Estimated by a model fitted to DFT

crystal	symmetry	case	theory	remark	result
Al2O3	No. 167	Sn_i diffusion, corundum, charge state +2	ML-estimated r2SCAN	-	migration barrier 2.59 eV
4H-SiC	-	(Be_Si + K_i) complex	ML-HSE06	shallow levels aren't counted	(0/1-) charge transition level above the VBM 0.61 eV
bixbyite In2O3	Ia-3	Ge on In's site next to interstitial Li	ML-estimated HSE06	-	E_b (isolated defects minus complex) for Ge_In• + Li_i• → (Ge_In–Li_i)•• -0.17 eV